I4/mmm Sr2ZnN2(110) on I4/mmm Li2CN2(101) / ML-r²SCAN+rVV10 with HSE06 band edges / valence band step from Li2CN2 to Sr2ZnN2: 1.41 eV
Li2Te(110) covered by cubic CdS(111)B / ML-r²SCAN+rVV10 with HSE06 band edges / valence band step from Li2Te to CdS: -0.86 eV